A fitted model's guesses for materials that may not exist.

Q: What does ML-hybrid DFT (HSE06) give for Mg3CdCu6I14 (I-42m)?
A: The predicted Eg^SOC is 2.78 eV.

Q: What does ML-DFT (r2SCAN) give for Mg3MnCd3S8 (Fm-3m)?
A: The minimum lattice contribution to the thermal conductivity is 0.87 W/m-K.